Estimated by a model fitted to DFT

crystal	functional	remark	result
Pnnm CrB4(100) on I4/mmm NbPd3(001)	estimated r²SCAN+rVV10	-	work of separation per unit area 5.89 J m⁻²
I-4 ZnIn2Se4(100) on Fm-3m BaO(100)	estimated r²SCAN+rVV10	-	work of separation per unit area 0.27 J m⁻²
YSF (0001) [P6$_3$/mmc]/Bi$_2$O$_2$S (021) [Pnnm]	estimated r²SCAN+rVV10	-	work of separation per unit area 0.97 J m⁻²
W(110) on B-ended ScB2(0001) (aluminium diboride structure)	estimated r²SCAN+rVV10	this method has passed no lab check, and failed one on pairs that react	interface separation energy 6.47 J m⁻²
MgCl$_2$ (0001) [P-3m1]/CuInS$_2$ (101) [I-42d]	estimated r²SCAN+rVV10	-	work of separation per unit area 0.16 J m⁻²
orthorhombic perovskite-type NaTaO$_3$ (010)–Cu (001) interface	estimated r²SCAN+rVV10	this method failed a lab check: a work of adhesion's change between two substrates	interface separation energy 0.66 J m⁻²
Mo$_2$C (111) [Pbcn]/NiF$_2$ (100) [P4$_2$/mnm]	estimated r²SCAN+rVV10	this method failed a lab check: work of separation	work of separation per unit area 1.04 J m⁻²
NbN (10-12) [P-6m2]/LaTe (100) [Fm-3m]	estimated r²SCAN+rVV10	-	work of separation per unit area 2.42 J m⁻²